Rough figures, taken from calculations and perturbed at random

monoclinic HfO2 [P21/c], 1NN complex of W substituting for Hf with Y at a site normally held by Hf; approximate HSE06; binding energy of the -2 complex: -0.08 eV